Rough figures, taken from calculations and perturbed at random

[approximate HSE06] diamond cubic Si, gallium substituting for silicon paired with sulfur substituting for silicon: +1/0 thermodynamic level below the CBM = -0.19 eV
[approximate HSE06] zinc-blende ZnS, S vacancy: 0/-1 thermodynamic level below the CBM = 0.69 eV
[approximate HSE06] diamond-cubic Ge (space group Fd-3m), single C atom replacing Ge directly beside one C atom in place of a host Ge atom: CBM-referenced depth of ε(-2/-3) = -0.21 eV
[approximate HSE06] 2H-MoS2 (space group P63/mmc), V_Mo defect paired with one Nb atom in place of a host Mo atom at nearest-neighbour distance (remark: Nb_Mo–v_Mo(-3) may not be converged): depth of the -2/-3 level below the CBM = 0.27 eV
[approximate HSE06] cuprite Cu2O, one Mg atom in place of a host Cu atom paired with a single Na atom replacing Cu at nearest-neighbour distance (remark: the host may rearrange around Mg_Cu–Na_Cu(-1)): charge transition level (+1/-1) below the conduction band minimum = 0.29 eV
[approximate HSE06] HfO2 (space group Pca21), F_O-Zr_Hf complex: transition level below conduction band (+1/0) = 1.03 eV
[approximate HSE06] wurtzite AlN, Si_Al-Y_Al complex: +1/0 thermodynamic level below the CBM = 0.44 eV
[approximate HSE06] C-type Y2O3, H interstitial beside a V_Y vacancy: ε(-2/-4) measured down from the conduction band edge = 0.62 eV
[approximate HSE06] HfZrO4 (space group Pc), Si-on-Hf substitution directly beside the La_Zr substitutional defect, an ordered alloy: 0/-1 level below the conduction band minimum = 4.38 eV
[approximate HSE06] 4H-SiC, substitutional B on the C sublattice paired with a Si vacancy (remark: B_C–v_Si(0) can rearrange into a lower defect; B_C–v_Si can rearrange into a lower defect): energy of the +3/0 transition below the conduction band bottom = 2.73 eV
[approximate HSE06] zircon-type ZrSiO4, N substituting for O: +2/+1 thermodynamic level below the CBM = 5.68 eV
[approximate HSE06] bulk hexagonal BN, nearest-neighbour pair of O occupying one N site and one C atom in place of a host B atom: -1/-2 thermodynamic level below the CBM = 0.43 eV
[approximate HSE06] zinc-blende InP (space group F-43m), single P vacancy with the Si_In substitutional defect as its nearest neighbour: ε(+1/0) measured down from the conduction band edge = 0.4 eV